Properties predicted by machine learning for known or invented materials

When cadmium pyroarsenate [Fd3̄m] is calculated with ML-r²SCAN, the G-modulus is 101 GPa. We ran ML-HSE06, on the structure from r2SCAN+rVV10 on RbLi₂ErBr₆ [P2₁] and found that its ion-clamped dielectric constant from the HSE06 hybrid functional is 2.95. We ran ML-HSE06 + spin-orbit coupling on the junction between In₀.₃₁₂₅Ga₀.₆₈₇₅As and In₀.₁₈₇₅Al₀.₈₁₂₅As₀.₁₂₅Sb₀.₈₇₅, coherently strained to (001)-oriented In₀.₂₅Ga₀.₇₅As (remark: this method failed a lab check) and found that its valence band offset (In₀.₃₁₂₅Ga₀.₆₈₇₅As relative to In₀.₁₈₇₅Al₀.₈₁₂₅As₀.₁₂₅Sb₀.₈₇₅) is -0.62 eV. We ran ML-r2SCAN+rVV10 on SrTe₂F₁₀ [P3̄] and found that its G-modulus is 15.0 GPa. When melt-quenched amorphous Ta₀.₈Al₀.₂Ox is calculated with ML-r2SCAN+rVV10 (remark: a learned potential made the glass), the volumetric mass density is 6.87 g cm⁻³. We ran ML-HSE06 on Ta₂ZrCu₄Sb₄ [Pm] and found that its estimated band gap Eg is 0.00 eV. When amorphous Si75Co25 oxynitride with 40% N is calculated with ML-r2SCAN+rVV10 (remark: a learned potential made the glass), the modulus of elasticity is 130 GPa. We ran ML-r²SCAN on an amorphous SiO₂–HfO₂ dielectric stack incorporating a layer of V–Zr–O with cation fractions of 50% V and 50% Zr (remark: a learned potential made the glass; this method failed a lab check; the HfO2 is largely crystalline) and found that its ΔVt is -0.164 V. When Na₆CoBr₆F₂ [R3̄m] is calculated with ML-r2SCAN+U+rVV10, the estimated band gap Eg is 3.12 eV. When Y3Ga5SiO14 [P-1] is calculated with ML-HSE06, the estimated band gap Eg is 5.30 eV. We ran an ML model of the study of adsorption in HSE06 (starting from r2SCAN's structures) on the (110) facet of NbNi₂ [Immm] and found that its CO adsorption energy (HSE06) is -2.05 eV. When the (21-30) surface of CdIn2W5C [P63/mcm] is calculated with ML-r²SCAN, the vacuum work function is 4.28 eV. When NaCrHAl₂O₆ [C2/c] is calculated with ML-r2SCAN+U, the G-modulus is 79 GPa. When LiYMgMoN₄ [I4̄] is calculated with ML-r²SCAN, the εs is 15.3. When ScCu on top of In₂AsP(001) is calculated with ML-r²SCAN, the interfacial energy σ is -1.19 J m-2. When HfZr2C [R-3m] is calculated with ML-r2SCAN, quasi-harmonic to first order, the mean linear thermal expansion coefficient at 300 K from r2SCAN is 6.0 ppm/°C. We ran ML-r²SCAN on the crystalline Zr₃RhN₄–amorphous HfO₂ interface (remark: a learned potential made the glass) and found that its unrelaxed work of adhesion is 2.41 J m-2. We ran ML-r²SCAN on Na₄ScMn₂Cr₄InN₁₆ [C2/m] (remark: without LO-TO splitting) and found that its highest phonon wavenumber at q = 0 (without LO–TO splitting) is 1098 cm-1. When Ag40PbSi7O32 [Cm] is calculated with ML-r²SCAN, the E_form is -0.90 eV/atom. When LuZrIn [P6̄2m] is calculated with ML-r²SCAN, the resistivity ρ at 300 K is 73 μΩ cm. When a Ni dopant on an In site in ZnIn₂GeP₄ [I4̄2m] is calculated with an ML model of the study of a defect (r2SCAN, against HSE06's band edges, with one trapped carrier's self-interaction removed) (remark: further charges may be stable), the ΔHf of the defect at EF = E_VBM + Eg/2 in its most favorable growth limit is 1.55 eV. When melt-quenched amorphous In₀.₄₂Ga₀.₃₉La₀.₁₉Ox is calculated with ML-r²SCAN (remark: a learned potential made the glass), the static relative permittivity εr is 16.0. When amorphous Ge29S37Se22Sn12 is calculated with ML-r²SCAN (remark: a learned potential made the glass), the static relative permittivity εr is 14.1. We ran ML-r2SCAN+rVV10 with HSE06 band edges on V(110) in contact with BeO(101̄0) (wurtzite type) and found that its n-type Schottky barrier is 4.79 eV. When Sr₂OI₂ [C2/m] is calculated with ML-HSE06, the E_form is -2.25 eV/atom. We ran ML-HSE06 on an In dopant on a Sn site in Mg₂SnGeN₄ [Pmn2₁] (remark: further charges may be stable) and found that its (0/−1) charge transition level above the VBM is 0.63 eV. We ran ML-r²SCAN on La₃Y₂Ir₂ [C2/m] and found that its G-modulus is 21.2 GPa. When CsYS₂ [P3₁21] is calculated with ML-r²SCAN, the bulk modulus B is 33.3 GPa. We ran ML-r²SCAN on the germanium–nickel anti-site defect pair in Co2Si-type dinickel germanide (charge: 0) and found that its E_f (close antisite pair) is 2.18 eV. We ran ML-HSE06 + spin-orbit coupling on the junction between InAs₀.₉₃₇₅Sb₀.₀₆₂₅ and In₀.₅₆₂₅Al₀.₃₁₂₅Ga₀.₁₂₅As₀.₈₁₂₅Sb₀.₁₈₇₅, coherently strained to (001)-oriented InAs (remark: this method failed a lab check) and found that its conduction band offset (In₀.₅₆₂₅Al₀.₃₁₂₅Ga₀.₁₂₅As₀.₈₁₂₅Sb₀.₁₈₇₅ relative to InAs₀.₉₃₇₅Sb₀.₀₆₂₅) is 0.44 eV. When the (001) surface of HfSiMg [P4/nmm] is calculated with ML-RPBE, the H adsorption energy (RPBE) is -0.02 eV. We ran ML-HSE06 on the (010) surface of NiF2 [Pbcn] (from the bulk band edges) and found that its ionization potential is 8.89 eV.